Properties predicted by machine learning for materials that may not exist (not simulated directly).

compound & space group & system & theory & result \\
\hline
glassy Ga$_{32}$Si$_{10}$Sb$_6$Te$_{30}$Se$_{22}$ & - & - & an ML model of a learned potential & density 4.72 g/cm³ \\
NbWB & Fmmm & - & ML-DFT-r2SCAN & predicted band gap 0.00 eV \\
monoclinic LiAc$_2$MoO$_6$ & P2$_1$/c, no. 14 & (010) surface plane & ML-r2SCAN+U & ionization energy 4.11 eV \\
tetragonal Li$_4$Ru$_5$ & I4/mmm, no. 139 & - & ML-r2SCAN+rVV10 & shear modulus 42.8 GPa \\